{"formula": "C4H8ClCuOS", "sg": "P2_1/c", "xc": "ML-r2SCAN+rVV10", "estimated band gap [eV]": 3.2}
{"formula": "Gd3Pt4Zn4(011) surface", "sg": "Immm", "xc": "ML-DFT-r2SCAN", "work function [eV]": 3.3}
{"formula": "hafnium(IV) oxynitrate (HfO(NO3)2)", "sg": "I-4", "xc": "ML-r2SCAN+rVV10", "mean electron effective mass [electron masses]": 4}
{"formula": "Zn (0001) on top of YTaO4 (010) (M′-fergusonite structure)", "xc": "ML-r2SCAN+rVV10 with HSE06 band edges", "electron barrier [eV]": 1.0}
{"formula": "LiAlTiO4", "sg": "P4_122", "xc": "ML-DFT-r2SCAN", "estimated band gap [eV]": 3.8}
{"formula": "β-In0.5Ga1.5O3/β-Al0.25In0.25Ga1.5O3 on β-Ga2O3(001)", "xc": "an ML model of a dielectric-dependent hybrid with spin–orbit coupling", "remark": "this method failed a lab check", "electron barrier from the first layer into the second [eV]": 0.3}
{"formula": "Hf2CrPbO9", "sg": "I4122", "xc": "ML-r2SCAN+U", "bulk modulus [GPa]": 132}
{"formula": "Cs2Ir5O10", "sg": "Amm2", "xc": "ML-DFT-r2SCAN", "bulk modulus [GPa]": 60}